Surrogate-model predictions for known or invented materials.

When a calcium sulfide (100) [Fm-3m]/hafnium diselenide (0001) [P-3m1] heterostructure is calculated with ML-r2SCAN+rVV10 with HSE06 band edges, the valence offset (film less substrate) is 0.2 eV.